Estimates, from a fitted model

# ML-estimated optical dielectric constant; ML-estimated fundamental band gap [eV]; ML-estimated Young's modulus [GPa]; ML-estimated dielectric constant; ML-estimated highest optical phonon frequency [THz]
CsHgBiS3 | 6.4, 1.93, 30.1, 20.6, 10
Sr2TbSbO6 | 3.68, 4.02, 183, 16.4, 22
Sr2ZrO4 | 3.90, 5.24, 172, 26.5, 20
Sr4Sb2S | 7.7, 1.34, 60, 21.7, 7.6
RbGe2N3 | 4.45, 3.19, 195, 9.9, 26
MnF4 (manganese(IV) fluoride) | 2.79, 2.61, 42.2, 5.5, 21
PdBr4 | 7.0, 1.15, 18.8, 6.5, 8.4